compound; theory; remark; separation work [J/m²]
Pnma Ni2Si(001)/P6_3/mcm Hf5Si3(10-10); ML-r2SCAN+rVV10; this method failed a lab check; 4.5
Pnma Co2Si(100)/I4/mmm Hf3Te2(001); ML-r2SCAN+rVV10; this method failed a lab check; 1.7
Pnma BaCl2(001)/Fd-3m Ge(110), fit 3; ML-r2SCAN+rVV10; this method failed a lab check; 0.4
P-6m2 TaN(11-20) on F-43m BAs(110); ML-r2SCAN+rVV10; this method failed a lab check; 2.7